Machine-learning estimates (not simulated directly)

With ML-r²SCAN+rVV10, we obtain for the (0001) surface plane of trigonal MgHgP₂S₆ (space group P3̄1c, #163) a valence band maximum below the vacuum level of 6.55 eV. With ML-r²SCAN, we obtain for the (111) surface plane of tetragonal La₂CuMnPO₂Te (space group P4/nmm, #129) a valence band maximum below the vacuum level of 3.35 eV. With ML-r²SCAN, we obtain for the (112) surface of Cu3Co2TaO6 (space group C2/m) a valence band maximum below the vacuum level of 4.67 eV. Calculations on the (310) surface of Ca4Ag2O5 (space group C2/m) with ML-r²SCAN yield a valence band maximum below the vacuum level of 4.13 eV.